Estimated by a model fitted to DFT

compound, theory, remark, interfacial work of separation [J/m^2]
La(001) on TaSi2(0001) (C40 structure), estimated r²SCAN+rVV10, "this method has passed no lab check, and failed one on pairs that react", 2.82